Estimated by a model fitted to DFT

One F atom in place of a host O atom directly beside substitutional Ca on the Hf site in polar orthorhombic HfO2 in Pca21 was studied in ML-predicted HSE06 (remark: shallow levels aren't counted), where its transition level above valence band (+1/-1) equals 0.99 eV.